Predictions of a model fitted to DFT.

According to ML-DFT (r2SCAN), Sm$_{2}$Te$_{3}$ (space group P$\bar{1}$, triclinic) has a static dielectric constant of 18.
According to ML-DFT (r2SCAN), LiCdAlP$_{2}$ (space group I$\bar{4}$, tetragonal) has a static dielectric constant of 13.
At the ML-HSE06+D3 level, LiLu$_{2}$Mg$_{2}$AsS$_{4}$ (space group C2/m, monoclinic) shows a static dielectric constant of 20.
According to ML-r²SCAN and r²SCAN+rVV10, GaTe (space group R$\bar{3}$m, rhombohedral) has a static dielectric constant of 10.
According to ML-DFT (r2SCAN), Zn$_{3}$Al$_{2}$S$_{6}$ (space group R3, rhombohedral) has a static dielectric constant of 8.
At the ML-r²SCAN+rVV10 level, Na2ZnGeO4 (space group P-1) shows a static dielectric constant of 6.3.
According to ML-r²SCAN and r²SCAN+rVV10, NaGa(NH$_{2}$)$_{4}$ (space group P2$_{1}$, monoclinic) has a static dielectric constant of 4.8.
At the ML-r²SCAN, with HSE06's ε∞ level, Gd$_{3}$AlO$_{6}$ (space group Cmc2$_{1}$, orthorhombic) shows a static dielectric constant of 14.